H18C13SN2O3 (P-3); ML-DFT-HSE06; estimated band gap: 4.3 eV
AuInCl4 (I-4); ML-DFT-HSE06; estimated band gap: 2.9 eV